Surrogate-model predictions for real and hypothetical materials (not simulated directly):

ML-r2SCAN run on orthorhombic Ir4Cu2B3 (space group Amm2, #38), neutral copper vacancy, copper-rich environment finished: defect formation enthalpy ΔHf = 0.78 eV
ML-r²SCAN+rVV10 run on tetragonal Ba9Ge4S17 (space group P4/mcc, #124) finished: predicted electronic band gap = 2.52 eV